{"formula": "Ac4Y3MgTlTe5", "sg": "#156", "xc": "ML-r2SCAN+rVV10", "ωp [eV]": 2.2}
{"formula": "Sc8NSe4O3", "sg": "#166", "xc": "ML-DFT-r2SCAN", "ωp [eV]": 2.5}
{"formula": "Ba4Ag8Ge2Bi7Sb11", "sg": "#47", "xc": "ML-r2SCAN+rVV10", "ωp [eV]": 3.5}
{"formula": "TiRhGe", "sg": "#189", "xc": "ML-DFT-r2SCAN", "ωp [eV]": 2.3}
{"formula": "La3MgSc3Zn4", "sg": "Cm", "xc": "ML-DFT-r2SCAN", "ωp [eV]": 1.9}
{"formula": "V2ScSi6", "sg": "#21", "xc": "ML-DFT-r2SCAN", "ωp [eV]": 3.3}
{"formula": "Ta4W3Mo4", "sg": "#12", "xc": "ML-DFT-r2SCAN", "ωp [eV]": 6.1}
{"formula": "Ba3YMgZn18Ag20", "sg": "#1", "xc": "ML-DFT-r2SCAN", "ωp [eV]": 3.7}
{"formula": "Sr2Pt2Sn3", "sg": "#12", "xc": "ML-DFT-r2SCAN", "ωp [eV]": 3.9}
{"formula": "Y2AuGa3", "sg": "Pmm2", "xc": "ML-DFT-r2SCAN", "ωp [eV]": 4.4}
{"formula": "Sr2Pt2Ag", "sg": "#43", "xc": "ML-DFT-r2SCAN", "ωp [eV]": 3.1}
{"formula": "ZnNiPt7Rh2", "sg": "#12", "xc": "ML-DFT-r2SCAN", "ωp [eV]": 3.9}
{"formula": "Sr3Pt8Sn", "sg": "#160", "xc": "ML-DFT-r2SCAN", "ωp [eV]": 3.4}
{"formula": "Ir7Sb", "sg": "Fm-3m", "xc": "ML-DFT-r2SCAN", "ωp [eV]": 6.1}
{"formula": "HoCo5P3", "sg": "#62", "xc": "ML-DFT-r2SCAN", "ωp [eV]": 1.5}
{"formula": "Sr3MgGa", "sg": "#63", "xc": "ML-DFT-r2SCAN", "ωp [eV]": 2.7}